{"compound": "HfAl8NiRu3", "space_group": "I4/mmm", "system": "neutral Ni vacancy, Ni-rich", "method": "ML-r²SCAN", "energy of formation [eV]": 1.97}
{"compound": "Mo2N2Ti", "space_group": "C2/c", "method": "ML-r²SCAN", "G [GPa]": 143}
{"compound": "a-Al–Ta–O (19.9 at.% Al, 14.4 at.% Ta and 65.8 at.% O)", "method": "ML-r²SCAN", "remark": "a learned potential made the glass", "energy of formation [eV per atom]": -3.03}
{"compound": "HfN on GaP (100)", "method": "ML-r²SCAN", "γ_int [J/m2]": 1.17}